# A fitted model's guesses for materials that may not exist (not simulated directly)

With ML-r²SCAN+U+rVV10, we obtain for WF4 (P1) a zero-point energy correction of 56.0 meV/atom.
Calculations on Ca6Sb8Ir7Rh (I-43m) with ML-r²SCAN yield a zero-point energy correction of 25.2 meV/atom.
Calculations on MgTaMnRuO8 (Pca21) with ML-r²SCAN yield a zero-point energy correction of 72.5 meV/atom.
With ML-r²SCAN, we obtain for trigonal SrRhIrMg$_{6}$ (P312) a zero-point energy correction of 33.4 meV/atom.
With ML-r²SCAN, we obtain for orthorhombic PrBS$_{3}$ (Pna2$_{1}$) a zero-point energy correction of 55.4 meV/atom.
Calculations on orthorhombic La$_{3}$TlGeTe$_{7}$ (C222$_{1}$) with ML-r²SCAN+rVV10 yield a zero-point energy correction of 17.4 meV/atom.
With ML-r²SCAN, we obtain for Mo3Ga (Pm-3n) a zero-point energy correction of 37.0 meV/atom.
Calculations on cubic Mg$_{3}$NbAs$_{4}$ (Pm-3m) with ML-r²SCAN yield a zero-point energy correction of 32.0 meV/atom.
With ML-r²SCAN, we obtain for trigonal Ce$_{2}$N$_{2}$S (P-3m1) a zero-point energy correction of 49.0 meV/atom.
Calculations on hexagonal Nd(OH)$_{3}$ with ML-r²SCAN yield a zero-point energy correction of 161 meV/atom.
With ML-r²SCAN+U, we obtain for Cu3WO6 (R-3) a zero-point energy correction of 63.4 meV/atom.
Calculations on orthorhombic Y$_{6}$Ni$_{2}$Ag (Immm) with ML-r²SCAN yield a zero-point energy correction of 21.2 meV/atom.
With ML-r²SCAN, we obtain for tetragonal Cs$_{3}$AgTe (P4/nmm) a zero-point energy correction of 12.1 meV/atom.
With ML-r²SCAN, we obtain for monoclinic BaHfWO$_{6}$ (Pc) a zero-point energy correction of 63.8 meV/atom.
Calculations on NiY2S4 (Cm) with ML-r²SCAN yield a zero-point energy correction of 37.4 meV/atom.
With ML-r²SCAN+rVV10, we obtain for monoclinic KCuHfTeSe$_{2}$ (P2$_{1}$/m) a zero-point energy correction of 23.1 meV/atom.
Calculations on orthorhombic ZrSn$_{2}$ (Fddd) with ML-r²SCAN yield a zero-point energy correction of 24.0 meV/atom.
With ML-r²SCAN+rVV10, we obtain for tetragonal AuBSe$_{2}$ (P4$_{2}$/m) a zero-point energy correction of 46.5 meV/atom.
Calculations on triclinic Al$_{6}$ZnCu$_{3}$Se$_{13}$ (P-1) with ML-r²SCAN+rVV10 yield a zero-point energy correction of 33.7 meV/atom.
With ML-r²SCAN+rVV10, we obtain for orthorhombic Sr$_{3}$Ca$_{3}$Y$_{2}$Sb$_{6}$ (Pnma) a zero-point energy correction of 21.9 meV/atom.
With ML-r²SCAN, we obtain for AgGaSnO2 (Pca21) a zero-point energy correction of 46.0 meV/atom.
With ML-r²SCAN, we obtain for CsZnPO4 (P21/c) a zero-point energy correction of 76 meV/atom.
With ML-r²SCAN, we obtain for Fe2In4O9 (Cm) a zero-point energy correction of 62.5 meV/atom.
Calculations on LaZrSbO6 (P42nm) with ML-r²SCAN+U yield a zero-point energy correction of 64.0 meV/atom.